Note: every value here is a machine-learned estimate of the named method's result; none was calculated or measured. Some random noise has been added.

The estimated r2SCAN prediction for the impurity-modified work of separation of W(110) deposited over 9.8e14 atoms/cm² of H on andalusite-type Al2SiO5(001) (remark: not checked against measurements) is 0.63 J/m².
The estimated r2SCAN interfacial work of separation (both surfaces relaxed, impurity retained by the one that binds it more strongly) for Pd(001) deposited over F at a coverage of 1/3 ML on PtCoO2(11-20) (delafossite structure) (remark: not checked against measurements) is about 1.38 J/m2.
The value we adopt for the estimated r2SCAN+rVV10 relaxed work of separation (impurity left on the energetically preferred surface) of the interface between Ir(001) and zabuyelite-type Li2CO3(001) containing 12.6 atoms of H per square nanometre (remark: this method failed a lab check: a work of adhesion's change between two substrates) is 0.6 J/m².
As for Ti-ended tetragonal perovskite-type PbTiO3(100) covered first with H impurities at 1.2e15 cm⁻² and then with Mo(110) (remark: not checked against measurements), the impurity-modified work of separation with estimated r2SCAN comes out at about 0.14 J/m².
Note on RuO2(100) (rutile structure) covered first with 8.4 atoms of S per square nanometre and then with Pd(001) (remark: this method has passed no lab check, and failed one on pairs that react): relaxed work of separation (cost per unit area of detaching the film, with the impurity on the more favourable face) with estimated r2SCAN+rVV10 is 0.7 J/m2.
